Compound; Space group; Case; Method; Remark; Result
Tl2MoSe4; No. 5; (301) facet; ML-r²SCAN+rVV10; -; surface formation energy 0.23 J m-2
CdZn4Se4S; R3m; (11-20) surface; ML-r²SCAN+rVV10; -; ionization energy 6.03 eV
hexagonal WC(10-10)/cubic NbRuSb(110), coincidence cell 2; -; -; ML-r²SCAN+rVV10 with HSE06 band edges; this method failed a lab check; electron injection barrier 0.25 eV
CaMnO(SeO3); No. 14; -; ML-r²SCAN+U; -; ΔE_f -2.03 eV per atom
Sc5SbS4; No. 199; -; ML-r²SCAN+rVV10; -; elastic shear modulus 53 GPa
a-S74Si17Ga9; -; -; ML-HSE06; a learned potential made the glass; estimated gap without tail states 3.04 eV
Pm-3m YAg(111) on Fm-3m LiF(100); -; -; ML-r²SCAN+rVV10; this method failed a lab check; W_sep 0.47 J m-2
hexagonal MoTe2(0001) with a cubic Y2O3(110) overlayer; -; -; ML-r²SCAN+rVV10; this method failed a lab check; W_sep 0.41 J m-2
amorphous Ge31Si5Sb8Te56; -; -; ML-r²SCAN with HSE06's shift; "a learned potential made the glass; this method failed a lab check"; estimated Tauc gap 0.55 eV
Ga5Al15O26; No. 166; -; ML-r2SCAN; without LO-TO splitting; ω_max(Γ) 947 cm⁻¹
Ti4HfC5; I4/m; neutral C vacancy, C-rich; ML-r2SCAN; -; formation enthalpy 0.71 eV
BaSc2CaO5; Immm; (121) surface; ML-r2SCAN; -; ionization energy 4.97 eV